Estimates, from a fitted model

Columns: ML-estimated band gap [electron volts]; ML-estimated Debye temperature θ_D [K]; ML-estimated melting point T_m [kelvin]
Ba2Sb1.6As0.4Se5, 1.2 187 1097
Ce6TeS12, 2.0 283 1779
Fm-3m Cs2ZrI6, 2.3 107 1022
Cs2Li0.15Na0.85YI6 (P21/c, no. 14), 3.8 117 905
AgHgAsSe3, 1.4 147 713
Li0.3NaAs2Ag0.7S4, 2.2 217 700
AgCdLuSe3, 1.8 180 1310
Ta2Mo2O9 (Fdd2, no. 43), 1.3 480 1743
Rb0.0625K1.1875Bi7.25Pb3.5Se15, 0.47 166 1049
La2SCl2O11, 6.7 298 901
Cu2CdGeS1.95Se2.05, 1.7 255 1137
YAsS4, 2.4 274 1154
In3.84Ga0.16S5, 1.3 214 1126
Na2SrGeSe4, 2.7 212 1172
KSSb0.8Sc0.2, 1.2 206 1033
Ca2MnGe2O7, 3.7 369 1540
Dy3Al0.485Ga0.015SiS7, 2.6 309 1588
Cs2LiLuIr2Br12, 2.1 115 817
RbTlBi9Sb2Se20, 0.63 159 954
Ca0.7Ba2.3P4, 1.0 266 1473
BiAsS0.5Se2.5, 0.9 181 809
Rb4Ge(FSe3)4, 2.0 156 622
PrBaSbO, 1.1 217 1898
Rb2SnBr5.58I0.42, 2.4 124 777